Rough figures, taken from calculations and perturbed at random

When N occupying one O site immediately neighbouring substitutional Y on the Hf site in hafnon, HfSiO4 is calculated with approximate HSE06, the charge-conserving binding energy for N_O(+1) + Y_Hf(-1) → N_O–Y_Hf(0) is 0.63 eV.